Machine-learning estimates, not calculations

Compound	Method	Remark	Result
Fd-3m PrMg2(110) on Pm-3m RuAl(100)	ML-predicted r²SCAN+rVV10	-	interface separation energy 4.37 J m-2
La₂O₃(0001) (A-type sesquioxide structure) with a Ca(001) overlayer	ML-predicted r²SCAN+rVV10	this method failed a lab check: a work of adhesion's change between two substrates	work of interfacial separation per unit area 1.07 J m-2
CuS₂(110) on In(101)	ML-predicted r²SCAN+rVV10	-	interface separation energy 1.02 J m-2
TiIr₃(110) on Ag(110)	ML-predicted r²SCAN+rVV10	-	interface separation energy 2.87 J m-2
HfSiO₄(101) (zircon structure) with a Ti(0001) overlayer	ML-predicted r²SCAN+rVV10	this method failed a lab check: a work of adhesion's change between two substrates	work of interfacial separation per unit area 2.4 J m-2
YAg(100) on ScTe(101̄1)	ML-predicted r²SCAN+rVV10	-	interface separation energy 1.73 J m-2
Cu(001) on B-ended MoB2(0001) (rhombohedral MoB2 structure)	ML-predicted r²SCAN+rVV10	this method has passed no lab check, and failed one on pairs that react	work of interfacial separation per unit area 3.41 J m-2
TiSi(001) on LiI(111)	ML-predicted r²SCAN+rVV10	this method failed a lab check: work of separation	interface separation energy 0.63 J m-2
P4/mmm TiAlN2(001) [rock salt (100)] on Fm-3m NdTe(100)	ML-predicted r²SCAN+rVV10	-	interface separation energy 1.06 J m-2
Nb₃Au(110) on Ni₃Se₂(011̄2)	ML-predicted r²SCAN+rVV10	-	interface separation energy 3.61 J m-2
AlInAs₂(112) [zincblende (110)] on Ge₃N₄(101̄0)	ML-predicted r²SCAN+rVV10	-	interface separation energy 1.92 J m-2
I4/mmm SnF4(001) on I-42m Cu2CdGeSe4(001)	ML-predicted r²SCAN+rVV10	-	interface separation energy 0.33 J m-2